Compound; Space group; System; Functional; Remark; Result
LiMn2O3; P-1; (011) surface; ML-r2SCAN+U; -; surface energy 0.9 J/m²
TaNb14Ru; P4/mmm, #123; -; ML-DFT (r2SCAN); -; formation energy -0.1 eV per atom
HgCdMg2S4; I-42m; -; ML-r2SCAN, without spin-orbit coupling, over all directions; -; mean electron effective mass 0.23 electron masses
Pt5As2; C2/c, #15; (10-1) surface plane; an ML model of the study of adsorption in HSE06+D4 (starting from r2SCAN's structures); -; adsorption energy of O by HSE06+D4 1.5 eV
CrPt4Te; P4/mmm; (101) surface; ML-DFT (r2SCAN); -; surface energy 1.1 J/m²
interface between Ta0.8Sn0.2O2.4 and Ga2AsP; -; -; ML-r2SCAN with hybrid band edges; "a learned potential made the glass; this method failed a lab check"; electron barrier 0.7 eV
amorphous Ga15Sb68Si8Te9; -; -; ML-r2SCAN+D3; a learned potential made the glass; formation energy 0.0 eV/atom
Im-3m Ta(110) on R-3c GaF3(0001); -; -; ML-r2SCAN+rVV10 with HSE06 band edges; this method failed a lab check; electron barrier 1.3 eV